Estimates for ideal, clean interfaces

## SrAs(10-10)/SrBiO$_{3}$(010) junction
surrogate r2SCAN+rVV10 results
ideal work of separation: 2.2 J/m²

## Zr$_{3}$AlN(001)/TaIrTe$_{4}$(001) junction
surrogate r2SCAN+rVV10 results
ideal work of separation: 1.5 J/m²